Estimates, from a fitted model

Columns: ML-estimated band-gap energy [electron-volts]; ML-estimated Hill shear modulus [GPa]; ML-estimated thermal conductivity k [W/(m K)]
Sr2ZrO3F2 = 5.12 47.1 2.30
AgMg<sub>0.25</sub>Li<sub>0.75</sub>F<sub>3</sub> = 1.66 24.5 1.52
La<sub>2</sub>Ni<sub>2</sub>Te<sub>5</sub> = 0.15 25.2 0.94
HoAl<sub>3</sub>Se<sub>4</sub> = 1.80 21.3 3.68
gold(I) sulfate = 2.94 11.0 2.15
BaAg<sub>2</sub>TiO<sub>4</sub> [I222] = 2.37 22.9 0.97
Ba<sub>2</sub>YCoCu<sub>2</sub>O<sub>7</sub> = 1.23 59 2.68
CsInF = 1.65 12.0 4.28
BaHg<sub>0.9</sub>Cd<sub>0.1</sub>SnS<sub>4</sub> = 2.76 15.9 0.65
CsInO2 = 3.49 25.8 3.02
Cs<sub>2</sub>SeI<sub>6</sub> [Fm-3m] = 1.28 5.7 0.422
Y3Ta0.4Sb0.6O7 = 4.52 82 1.60
Sr<sub>2</sub>Ni<sub>0.48</sub>Be<sub>0.52</sub>TeO<sub>6</sub> = 3.79 55 1.96
Cu2PbO4 = 1.17 40.9 2.83
Bi<sub>1.3</sub>Sb<sub>0.7</sub>YO<sub>4</sub>Br = 2.14 36.2 1.47
Cs<sub>2</sub>LaGe<sub>2</sub>(H<sub>2</sub>O)<sub>2</sub> = 2.90 12.6 0.89
SrLa2Se5O14 = 4.74 22.0 1.26
ScAgP<sub>1.8</sub>As<sub>0.2</sub>Se<sub>6</sub> [P-31c] = 1.48 15.8 1.93
O3SmSn0.8Ti0.2 = 3.04 55 1.38
AgSbSe4 [P2/m] = 1.01 14.4 0.61
Sr0.6Ca0.4TiO3 = 3.31 105 3.41
Na2SrSiS4 = 4.33 18.6 1.53
LiK<sub>3</sub>Sn<sub>3</sub>Se<sub>8</sub> = 2.12 9.9 0.69
SrPt3O4 = 0.30 68 7.4